Properties predicted by machine learning for possibly hypothetical materials (not first-principles results):

We ran ML-HSE06 on a substitutional K impurity at the Ba site (K_Ba) in BaGa(BO3)F2 (P63/m) (remark: further charges may be stable) and found that its transition level above valence band (0/-1) is 0.60 eV.

When C on N's site in Zn2VN3 (Cmc21) is calculated with ML-r2SCAN with HSE06 band edges (remark: further charges may be stable), the transition level above valence band (0/-1) is 0.82 eV.

When the Mg self-interstitial (Mg_i) in Ba2MgF6 (I4/mmm) is calculated with ML-HSE06 (remark: further charges may be stable), the transition level above valence band (0/-1) is 8.48 eV.

When a Bi-on-Ta antisite defect (Bi_Ta) in BiTaO4 (I41/a) is calculated with ML-r2SCAN with HSE06 band edges (remark: further charges may be stable), the transition level above valence band (0/-1) is 0.98 eV.

When a Ca-on-In antisite defect (Ca_In) in CaIn2O4 (Cccm) is calculated with ML-r2SCAN with HSE06 band edges (remark: further charges may be stable), the transition level above valence band (0/-1) is 1.02 eV.

We ran ML-r2SCAN+rVV10 with HSE06 band edges on a substitutional Se impurity at the Cl site (Se_Cl) in InSb2S4Cl (C2/m) (remark: further charges may be stable) and found that its transition level above valence band (0/-1) is 0.28 eV.

When a substitutional Y impurity at the Ce site (Y_Ce) in CeO2 (Fm-3m) is calculated with ML-r2SCAN with HSE06 band edges (remark: further charges may be stable), the transition level above valence band (0/-1) is 0.72 eV.

When a substitutional Ge impurity at the Sb site (Ge_Sb) in half-Heusler TaRuSb is calculated with ML-HSE06 (remark: further charges may be stable), the transition level above valence band (0/-1) is 0.01 eV.